Estimates, from a fitted model

Columns: ML-estimated forbidden gap [eV]; ML-estimated coefficient of thermal conductivity [W/(m K)]; ML-estimated average atomic volume [Å³]; ML-estimated α_L [ppm/°C]; ML-estimated Young's modulus [GPa]
Tl2Sn(SbS3)2, 1.55 0.67 26.3 16.5 35.3
Tl0.9Cr0.88Sn0.12Se2, 0.61 0.8 23.5 12.9 55
Ti6Cu5AgSe27 [P31c, trigonal], 0.66 0.9 22.1 13.7 52
Li2Zn3(SO3)4, 5.51 1.6 13.46 18.7 48.9
AgGa0.6In0.4Se2, 1.55 0.67 25.6 6.2 43.8
CuInS0.39Se1.61, 1.05 2.8 23.6 9.0 61
Fe0.15Co0.85BiO3, 1.82 2.4 13.13 8.6 98
Tl3SbTe2.85Se0.15, 0.67 0.31 33.2 22.9 18.8
ZnGaBi3S7, 1.60 0.72 23.5 11.3 56
GeH5CN2O3, 4.89 1.5 9.78 23.5 29.2
Na0.5GePb1.75S3.88Se0.12, 2.01 0.57 24.7 15.6 40.4
RbV2PS10, 1.46 1.3 23.8 23.8 23.9
GaAs0.78P0.22, 1.70 13 22.1 6.2 117
Ga0.76NSc0.24 [P63mc, hexagonal], 3.65 18 12.00 4.8 224
Be0.3Mg2.7Sb2, 0.83 1.8 25.6 19.8 46.3
Sr3Pr2(PO4)4, 6.92 1.6 13.09 12.3 115
Zn2.7Hg0.3As2, 0.72 1.6 20.3 15.2 72
Sr6BiB2.5Sc0.5S12, 2.29 0.73 23.4 14.5 53
Zn(BiS3)2, 1.19 1.3 23.0 12.5 54
In0.94Ga0.06N, 1.04 40 15.15 4.3 151
MnAs1.8Sb0.2O6, 2.72 6.0 10.94 8.2 156
Rb12Cu2Mo4As2O23, 2.27 0.9 18.79 24.7 38.9
Cr2PtS4, 0.86 3.5 16.81 10.6 116
CeCsSe4, 1.55 0.8 32.1 21.4 34.2
Na3.2Li0.8InPO6, 4.68 1.7 11.80 18.1 90
TmAlS0.03O2.97, 7.53 5.9 10.12 8.3 297
CsAsO3, 5.04 1.7 19.94 27.4 28.2
SrSc0.5Al0.5CuS3, 2.27 1.1 19.95 13.7 92
BaZnSeO, 3.33 2.0 21.6 15.8 78
Zr0.3Hf0.7S2, 1.74 5.2 22.4 12.3 63
Tl2Sr0.95Ba0.05Se2O8 [R-3m], 4.22 0.9 16.47 24.5 43.0
Cs2Sm3InI8, 1.99 0.29 43.9 30.9 17.4